# Machine-learning estimates for real and hypothetical materials (not calculations)

AlN(0001) covered by Mg2Cu | ML-r²SCAN with HSE06 band edges (remark: this method failed a lab check) | n-type barrier height: 2.59 eV
AlGaN2(10-10) covered by Pd3Pb | ML-r²SCAN with HSE06 band edges (remark: this method failed a lab check) | n-type barrier height: 2.33 eV
diamond(110) covered by Ni | ML-r²SCAN with HSE06 band edges (remark: this method failed a lab check) | n-type barrier height: 4.27 eV
AlGaN2(10-10) covered by Yb3Si5 | ML-r²SCAN with HSE06 band edges (remark: this method failed a lab check) | n-type barrier height: 1.68 eV